Calculated results with some random noise added

rhombohedral LaAlO3, N on O's site next to Sr on La's site by approximate HSE06 → distance of the -1/-2 level below the conduction band 2.98 eV
monoclinic Ga2O3, single C atom replacing O as a nearest neighbour of Si substituting for Ga by approximate HSE06 → +1/0 transition level relative to the CBM (downward) 1.22 eV
rutile SnO2, aluminum in place of one tin atom paired with nitrogen replacing an oxygen atom by approximate HSE06 (remark: Al_Sn–N_O(+3) has rearranged away from the named sites) → energy of the +3/-1 transition below the conduction band bottom 1 eV
Hf0.5Zr0.5O2 in hafnia's polar orthorhombic form, with Hf and Zr in alternate (001) planes, Ti substituting for Hf next to N substituting for O by approximate HSE06 → distance of the +3/+1 level below the conduction band 3.77 eV
2H-MoS2 (P63/mmc), vacancy of Mo next to a vacancy of Mo by approximate HSE06 (remark: v_Mo–v_Mo(-1) can rearrange into a lower defect; v_Mo–v_Mo can rearrange into a lower defect; the host may rearrange around v_Mo–v_Mo(-1)) → transition level below conduction band (-1/-2) 0.78 eV
silicon, Au-on-Si substitution directly beside the N-on-Si substitution by approximate HSE06 → +1/0 thermodynamic level below the CBM 1.13 eV
zinc-blende CdTe (F-43m), As at a Te site by approximate HSE06 (remark: the host may rearrange around As_Te(+1)) → ε(+1/-1) measured down from the conduction band edge 1.02 eV